Machine-learning estimates, not calculations

When Ag substituting for In next to Al substituting for In in bixbyite diindium trioxide (Ia3̄) is calculated with ML-predicted DFT-HSE06 (remark: shallow levels aren't counted), the transition level ε(+/0) measured from the VBM is 0.63 eV. When Zn substituting for Si next to Li in an interstitial position in α-quartz silicon(IV) oxide (P3₂21) is calculated with ML-DFT-HSE06, the binding energy of the complex for EF = Ev + Eg/2 (positive = bound) is 2.82 eV. We ran ML-DFT-HSE06 on F substituting for O next to Li substituting for Hf in polar orthorhombic hafnium(IV) oxide (Pca2₁) and found that its binding energy of the complex for F_O⁺ + Li_Hf⁰ -> (F_O-Li_Hf)⁺ (positive = bound) is 0.71 eV. We ran estimated DFT-HSE06 on Li substituting for Be next to Ta substituting for Be in α-beryllium monoxide and found that its binding energy of the complex for Li_Be⁻ + Ta_Be⁰ -> (Li_Be-Ta_Be)⁻ (positive = bound) is 0.36 eV. When Zn on Hf's site next to interstitial F in HfZrO4 (Pc) (an ordered alloy) is calculated with ML-DFT-HSE06 (remark: shallow levels aren't counted), the transition level ε(-/3-) measured from the VBM is 1.75 eV. When Ge on Si's site next to Mg on C's site in 3C-SiC (F-43m) is calculated with estimated DFT-HSE06, the binding energy of the complex for Ge_Si⁰ + Mg_C⁺ -> (Ge_Si-Mg_C)⁺ (positive = bound) is 0.35 eV. We ran ML-estimated DFT-HSE06 on Te substituting for O next to Be in an interstitial position in rutile titanium(IV) oxide and found that its binding energy of the complex for Te_O⁰ + Beᵢ²⁺ -> (Te_O-Beᵢ)²⁺ (positive = bound) is 0.18 eV. We ran surrogate DFT-HSE06 on Si substituting for Al next to Cr in an interstitial position in α-aluminum(III) oxide (R3̄c) and found that its binding energy of the complex for EF = Ev + Eg/2 (positive = bound) is -0.24 eV.